{"formula": "Ti2MnH12C6O14", "sg": "P-1", "xc": "ML-HSE06", "estimated band gap [eV]": 3.13}
{"formula": "Nb₂SiO₇", "sg": "#2", "xc": "ML-HSE06", "estimated band gap [eV]": 4.14}
{"formula": "Li₂MgGeTe₄", "sg": "#121", "xc": "ML-QSGW", "estimated band gap [eV]": 2.33}
{"formula": "Ta2PtTe7", "sg": "C2/m", "xc": "ML-HSE06", "estimated band gap [eV]": 0.00}
{"formula": "Tl₃(CO₃)F", "sg": "#176", "xc": "ML-HSE06", "estimated band gap [eV]": 3.71}
{"formula": "SmNbN₂", "sg": "#62", "xc": "ML-HSE06", "remark": "4f levels left out", "estimated band gap [eV]": 0.00}
{"formula": "Cs₃SnPS₇", "sg": "#2", "xc": "ML-HSE06", "estimated band gap [eV]": 3.25}
{"formula": "Sr5BTe4", "sg": "I4/mmm", "xc": "ML-HSE06", "estimated band gap [eV]": 0.00}
{"formula": "NiSrVF₆", "sg": "#163", "xc": "ML-HSE06", "estimated band gap [eV]": 3.46}
{"formula": "LaNiZr₂N₄", "sg": "#32", "xc": "ML-HSE06", "estimated band gap [eV]": 0.43}
{"formula": "RbCeCuSe3", "sg": "Cmcm", "xc": "ML-HSE06", "estimated band gap [eV]": 1.55}
{"formula": "Ti₆Sn₅TeO₂₄", "sg": "#33", "xc": "ML-HSE06", "estimated band gap [eV]": 2.95}
{"formula": "Mg5TeS4", "sg": "P3m1", "xc": "ML-HSE06", "estimated band gap [eV]": 1.70}
{"formula": "Ni₂MnTi₃(PO₄)₆", "sg": "#146", "xc": "ML-HSE06", "estimated band gap [eV]": 2.04}
{"formula": "LiIn2F7", "sg": "Cmmm", "xc": "ML-HSE06", "estimated band gap [eV]": 6.24}
{"formula": "Tl4Te3O8", "sg": "P-3m1", "xc": "ML-HSE06", "estimated band gap [eV]": 3.37}